Rough figures, taken from calculations and perturbed at random

| compound | symmetry | case | functional | remark | result |
|---|---|---|---|---|---|
| La2O3 | P-3m1 | He migration by the interstitial mechanism, hexagonal, charge 0 | approximate r²SCAN | The lowest form's or the saddle's largest moves, in the smaller cell and then in HSE06, add up to over 0.8 Å, so HSE06's value is less sure | migration energy in the (0 0 1) plane 1.1 eV |
| bulk 2H-WS2 | P63/mmc | Fe interstitial migration, neutral, unpaired electrons: 2 | approximate HSE06 | - | migration energy in the (0 0 1) plane 0.74 eV |
| Y3Al5O12 | Ia-3d | C migration by the interstitial mechanism, garnet, charge -2 | approximate r²SCAN | - | energy barrier for three-dimensional migration 1.74 eV |
| zinc-blende GaSb | F-43m | migration of the B_{Ga}–V_{Ga} pair, -3 charge state | approximate HSE06 | - | energy barrier for three-dimensional migration 2.81 eV |
| fluorite-type CoSi2 | Fm-3m | migration of the As_{Si}–V_{Si} pair | approximate r²SCAN | - | energy barrier for three-dimensional migration 2.07 eV |
| BN | F-43m | Sc migration by the vacancy mechanism, zinc-blende, on B's site, paired with a vacancy of B, charge -3 | approximate HSE06 | - | energy barrier for three-dimensional migration 4.26 eV |
| monoclinic HfO2 | P21/c | Ta interstitial migration, +2 charge state, unpaired electrons: 1 | approximate r²SCAN | - | E_mig along [1 0 1] 2.76 eV |
| fcc Au | Fm-3m | C interstitial migration | approximate r²SCAN | - | energy barrier for three-dimensional migration 0.87 eV |
| AlN | P63mc | Na migration by the interstitial mechanism, wurtzite, charge +1 | approximate r²SCAN | r2SCAN's barrier changed by +0.40 eV from the smaller supercell to the larger, so it may not be converged in the cell's size | migration energy in the (0 0 1) plane 1.79 eV |
| ordered zinc-blende SiGe | F-43m | vanadium interstitial migration, neutral, unpaired electrons: 1 | approximate HSE06 | If the spin changes on the way, to 5 unpaired electrons, the barrier in r2SCAN could be as low as 0.89 eV; If the spin changes on the way, to 5 unpaired electrons, the barrier in HSE06 could be as low as 0.68 eV; If the spin changes on the way, to 3 unpaired electrons, the barrier in r2SCAN could be as low as 1.07 eV; If the spin changes on the way, to 3 unpaired electrons, the barrier in HSE06 could be as low as 0.86 eV | energy barrier for three-dimensional migration 1.53 eV |
| θ-Al2O3 | C2/m | Ga interstitial migration, +3 charge state | approximate HSE06 | - | E_mig along [0 1 0] 0.55 eV |
| wurtzite ZnO | P63mc | Mo interstitial migration, +3 charge state, unpaired electrons: 3 | approximate HSE06 | In r2SCAN a form with the displaced host atom further from the guest, or the host further rearranged, lies up to 0.2 eV below the lowest compact form | migration energy in the (0 0 1) plane 0.85 eV |
| zircon-type ZrSiO4 | I41/amd | migration of the S_{O}–V_{O} pair, +2 charge state | approximate r²SCAN | - | energy barrier for three-dimensional migration 2.08 eV |
| zinc-blende BAs | F-43m | migration of the Mg_{B}–V_{B} pair, -4 charge state | approximate r²SCAN | The guest and the vacancy have formal charges of one sign, so they may repel, and be kept together only by the definition; The r2SCAN search in 216 sites also met a path whose top is at only about 3.3 eV; The program warned of excitonic_instability at the lowest form or on the highest hop, so an electronic state may not be the lowest; At the highest saddle the closed shell isn't the lowest electronic state; In r2SCAN a state with 2 unpaired electrons is lower at the lowest form or the saddle, and no path was calculated in it | energy barrier for three-dimensional migration 3.66 eV |
| orthorhombic YF3 | Pnma | Sn interstitial migration, +4 charge state | approximate r²SCAN | - | E_mig along [0 1 0] 1.49 eV |
| bixbyite Sc2O3 | Ia-3 | Zn interstitial migration, +2 charge state | approximate r²SCAN | - | energy barrier for three-dimensional migration 0.36 eV |